Estimated by a model fitted to DFT

Compound  Symmetry  Case  Method  Remark  Result
InP  -  C–vacancy defect pair (CIn–VP)  ML-hybrid DFT (HSE06)  shallow levels aren't counted  (2+/1+) level relative to the valence band maximum 0.89 eV
polar orthorhombic HfO2  Pca21, No. 29  Br–W defect pair (BrO–WHf)  surrogate hybrid DFT (HSE06)  shallow levels aren't counted  (3+/2+) level relative to the valence band maximum 2.8 eV
AlN  -  As–Na defect pair (As(N)–Na(i))  surrogate hybrid DFT (HSE06)  shallow levels aren't counted  (3+/2+) level relative to the valence band maximum 0.21 eV
diamond cubic Si  Fd-3m  Pd on Si's site next to interstitial N  ML-estimated hybrid DFT (HSE06)  shallow levels aren't counted  (1+/0) level relative to the valence band maximum 0.38 eV
monoclinic ZrO2  P21/c, No. 14  F–Mn defect pair (F(i)–Mn(i))  ML-estimated hybrid DFT (HSE06)  shallow levels aren't counted  (1+/0) level relative to the valence band maximum 2.93 eV
β-Ga2O3  -  Al–Mo defect pair (AlGa–MoGa)  ML-predicted hybrid DFT (HSE06)  shallow levels aren't counted  (3+/2+) level relative to the valence band maximum 1.32 eV
bixbyite In2O3  -  Te–O defect pair (Te(O)–O(i))  ML-estimated hybrid DFT (HSE06)  shallow levels aren't counted  (5+/2+) level relative to the valence band maximum 0.8 eV
quartz (SiO2)  P3221, No. 154  Mg–vacancy defect pair (MgSi–VSi)  estimated hybrid DFT (HSE06)  shallow levels aren't counted  (2−/4−) level relative to the valence band maximum 5.88 eV